Values estimated by a neural network for known or invented materials (not simulated directly).

We ran ML-HSE06+SOC on GaAs0.25P0.75/Al0.75Ga0.25As0.6875Sb0.3125 on GaAs(110) (remark: this method failed a lab check) and found that its VBO (GaAs₀.₂₅P₀.₇₅ − Al₀.₇₅Ga₀.₂₅As₀.₆₈₇₅Sb₀.₃₁₂₅) is -0.41 eV.
When In₀.₉₃₇₅Al₀.₀₆₂₅As₀.₁₈₇₅P₀.₈₁₂₅/InAs, strained to In₀.₂₅Ga₀.₇₅Sb (001) is calculated with ML-HSE06+SOC (remark: this method failed a lab check), the VBO (In₀.₉₃₇₅Al₀.₀₆₂₅As₀.₁₈₇₅P₀.₈₁₂₅ − InAs) is -0.15 eV.
When Hg0.4375Cd0.5625Se0.8125Te0.1875/Al0.625Ga0.375Sb on InAs(001) is calculated with ML-HSE06+SOC (remark: this method failed a lab check), the VBO (Hg₀.₄₃₇₅Cd₀.₅₆₂₅Se₀.₈₁₂₅Te₀.₁₈₇₅ − Al₀.₆₂₅Ga₀.₃₇₅Sb) is -0.66 eV.
When GaSb/AlSb₀.₇₅As₀.₂₅, strained to InP (001) is calculated with ML-HSE06+SOC (remark: this method failed a lab check), the VBO (GaSb − AlAs₀.₂₅Sb₀.₇₅) is 0.67 eV.
We ran ML-HSE06+SOC on GaP₀.₁₂₅As₀.₈₇₅/Ga₀.₈₁₂₅Al₀.₁₈₇₅As, strained to Si₀.₂₅Ge₀.₇₅ (001) (remark: this method failed a lab check) and found that its VBO (GaAs₀.₈₇₅P₀.₁₂₅ − Al₀.₁₈₇₅Ga₀.₈₁₂₅As) is 0.05 eV.
We ran ML-HSE06+SOC on Zn0.75Cd0.25S0.0625Te0.9375/In0.0625Al0.625Ga0.3125As0.4375Sb0.5625 on GaAs0.25Sb0.75(001) (remark: this method failed a lab check) and found that its VBO (Zn₀.₇₅Cd₀.₂₅S₀.₀₆₂₅Te₀.₉₃₇₅ − In₀.₀₆₂₅Al₀.₆₂₅Ga₀.₃₁₂₅As₀.₄₃₇₅Sb₀.₅₆₂₅) is -0.19 eV.
We ran ML-HSE06+SOC on Al₀.₂₅In₀.₇₅As/In₀.₈₇₅Ga₀.₁₂₅As₀.₈₇₅Sb₀.₁₂₅, strained to InP (110) (remark: this method failed a lab check) and found that its VBO (In₀.₇₅Al₀.₂₅As − In₀.₈₇₅Ga₀.₁₂₅As₀.₈₇₅Sb₀.₁₂₅) is -0.37 eV.
When In0.5Ga0.5As/In0.4375Al0.4375Ga0.125As0.875P0.125 on GaSb(001) is calculated with ML-HSE06+SOC (remark: this method failed a lab check), the VBO (In₀.₅Ga₀.₅As − In₀.₄₃₇₅Al₀.₄₃₇₅Ga₀.₁₂₅As₀.₈₇₅P₀.₁₂₅) is 0.22 eV.
We ran ML-HSE06+SOC on Cd₀.₆₈₇₅Zn₀.₃₁₂₅Se/Zn₀.₂₅Mg₀.₇₅Se₀.₇₅Te₀.₂₅, strained to InP (001) (remark: this method failed a lab check) and found that its VBO (Zn₀.₃₁₂₅Cd₀.₆₈₇₅Se − Zn₀.₂₅Mg₀.₇₅Se₀.₇₅Te₀.₂₅) is 0.09 eV.
We ran ML-HSE06+SOC on GaAs/In0.1875Al0.8125As0.6875Sb0.3125 on In0.875Al0.125As(001) (remark: this method failed a lab check) and found that its VBO (GaAs − In₀.₁₈₇₅Al₀.₈₁₂₅As₀.₆₈₇₅Sb₀.₃₁₂₅) is 0.32 eV.
We ran ML-HSE06+SOC on In0.75Al0.25As/In0.5625Ga0.4375As on InP(110) (remark: this method failed a lab check) and found that its VBO (In₀.₇₅Al₀.₂₅As − In₀.₅₆₂₅Ga₀.₄₃₇₅As) is -0.05 eV.
When In₀.₁₂₅Al₀.₈₇₅As₀.₂₅Sb₀.₇₅/Ga₀.₉₃₇₅In₀.₀₆₂₅Sb, strained to In₀.₀₆₂₅Ga₀.₉₃₇₅Sb (001) is calculated with ML-HSE06+SOC (remark: this method failed a lab check), the VBO (In₀.₁₂₅Al₀.₈₇₅As₀.₂₅Sb₀.₇₅ − In₀.₀₆₂₅Ga₀.₉₃₇₅Sb) is -0.50 eV.
When Ge/AlAs₀.₃₁₂₅P₀.₅Sb₀.₁₈₇₅, strained to GaAs₀.₈₁₂₅Sb₀.₁₈₇₅ (001) is calculated with ML-HSE06+SOC (remark: this method failed a lab check), the VBO (Ge − AlAs₀.₃₁₂₅P₀.₅Sb₀.₁₈₇₅) is 1.03 eV.
We ran ML-HSE06+SOC on Zn0.4375Cd0.5625Se/In0.25Al0.75As0.8125Sb0.1875 on GaSb(110) (remark: this method failed a lab check) and found that its VBO (Zn₀.₄₃₇₅Cd₀.₅₆₂₅Se − In₀.₂₅Al₀.₇₅As₀.₈₁₂₅Sb₀.₁₈₇₅) is -0.83 eV.
When In0.25Ga0.75As0.3125Sb0.6875/In0.375Al0.625Sb on InAs(001) is calculated with ML-HSE06+SOC (remark: this method failed a lab check), the VBO (In₀.₂₅Ga₀.₇₅As₀.₃₁₂₅Sb₀.₆₈₇₅ − In₀.₃₇₅Al₀.₆₂₅Sb) is 0.02 eV.
When Ga₀.₀₆₂₅Al₀.₉₃₇₅Sb/ZnTe, strained to GaSb (110) is calculated with ML-HSE06+SOC (remark: this method failed a lab check), the VBO (Al₀.₉₃₇₅Ga₀.₀₆₂₅Sb − ZnTe) is 0.48 eV.